Estimates, from a fitted model

Columns: ML-estimated atomic volume Ω [Å³ per atom]; ML-estimated compression modulus [GPa]; ML-estimated melting temperature [kelvins]
rhombohedral MnAs$_{3}$H$_{4}$Br$_{6}$N (R3): 22.7 15.3 480
La$_{3}$CrBr$_{3}$: 30.8 33.2 1200
BaGe2H6O8: 11.27 42.1 890
hexagonal Y$_{3}$HfSb$_{5}$ (P6$_{3}$/mcm): 25.5 74 1900
SmAl₇F₃: 16.14 81 1200
LiVO$_{2}$(SiO$_{3}$): 10.80 87 1200
SbBa2BrO4: 20.2 54 1700
CsNa$_{2}$As: 30.2 19.7 870